Estimates, from a fitted model

Columns: ML-estimated volume per atom V₀ [Å^3]; ML-estimated highest phonon frequency [wavenumbers]; ML-estimated Debye θ [K]; ML-estimated melting temperature [K]
CaAs3H4O6N is 12.17 1937 323 723
Nd2Cu4PdIr2Ga14 is 16.19 276 307 1164
Gd3Si2ClO8 is 13.48 1002 425 2012
Y2Mn3Cr2As2O5 is 14.14 573 359 1765
ZnNiGaN4 is 11.26 988 444 1223
V2Sb2C12Se2F27 is 14.70 1347 184 409
Tm4PtBi is 25.9 179 189 1806
NaNdW2O8 is 13.21 921 323 1539
LiCuHSeO5 is 10.75 1973 383 845
Ce2HoAs3 is 26.4 200 267 2186
Sr2MnAs2S8 is 24.4 458 245 1036
Rb0.03K0.97MnBi is 31.2 209 170 1059
Cs2SeH5I6OF3 is 26.1 1761 121 471
O4RbSTl is 17.93 1113 200 836
Rb3BaBiV4O14 is 17.74 954 272 1166
Br7Re3Te7 is 30.5 255 140 801
RbPH3N4F is 12.54 3267 280 577
TmMnS3 is 20.0 345 300 1526
AgPtRhS4 is 18.39 382 239 1262
Ag5Te1.92S0.08Cl is 23.1 231 130 925
CuBiZn is 20.1 163 191 752
Mg2ZnSrO4 is 12.12 649 522 1892
YbGe2Se2 is 23.1 230 219 1301
Sc(AgO)3 is 14.14 578 243 1285
NdCs4BeCl9 is 33.4 442 158 931
Zr0.88Cd0.12O2 is 11.79 745 520 2253
LiLaCl4 is 24.4 273 249 946
cubic Au3Sb (Fm-3m, cubic) is 18.90 139 136 860
MgAs5BrO11 is 14.90 913 324 932
MnH8C6Se2Cl2 is 13.37 2962 213 518
B2Mo2Pd is 11.12 651 518 2091
GeTe6As4O24 is 14.09 918 317 958